* monoclinic TaOCl3 [P2_1/m, no. 11]: ML-r²SCAN ε_ion 4.0